At the ML model of the study of adsorption in HSE06 (starting from r2SCAN+rVV10's structures) level, the (100) face of monoclinic Bi1 Br2 N3 Sr3 Zn1 in P2₁/m shows an E_ads of CO (HSE06) of -0.43 eV.
At the ML model of the study of adsorption in HSE06 (starting from r2SCAN's structures) level, the (110) face of monoclinic Au1 Pd4 S1 in C2/c shows an E_ad of H using HSE06 of -0.47 eV.
According to ML-r2SCAN, the (210) face of orthorhombic Co1 Ni1 Sb1 in Pnma has an E_ad of H using r²SCAN of -0.68 eV.
At the ML-RPBE level, the (101̄0) face of hexagonal Bi1 Pt1 in P6₃/mmc shows a RPBE-calculated adsorption energy E_ads for OH of 0.73 eV.
According to ML-RPBE, the (311) face of orthorhombic B1 Ir1 Rh1 in Fmmm has a RPBE-calculated adsorption energy E_ads for OH of -0.19 eV.
At the ML model of the study of adsorption in HSE06 (starting from r2SCAN's structures) level, the (120) face of monoclinic Cr4 Pb1 S7 in P2₁/c shows an E_ad of H using HSE06 of -0.44 eV.
At the ML-r2SCAN level, the (001) face of monoclinic Ge3 Pt4 Si1 in Pm shows an E_ad of H using r²SCAN of -0.42 eV.
At the ML-RPBE level, the (023) surface of Pt2ZrSi in Cmcm shows a ΔE_Cl (RPBE) of -1.69 eV.
According to ML-RPBE, the (112) surface of RuZn3 in I4/mmm has a ΔE_H (RPBE) of -0.39 eV.
According to ML-r2SCAN, the (0001) face of hexagonal N2 Zr1 in P6/mmm has an E_ad of H using r²SCAN of -0.51 eV.
At the ML-RPBE level, the (100) face of monoclinic O3 Pd1 S1 in P2₁/m shows a ΔE_H (RPBE) of 0.75 eV.
According to ML-BEEF-vdW, on RPBE's structures, the (101̄2) face of hexagonal Hf6 Ni1 Sn2 in P6̄2m has an adsorption energy ΔE_H calculated with the BEEF-vdW functional of -1.12 eV.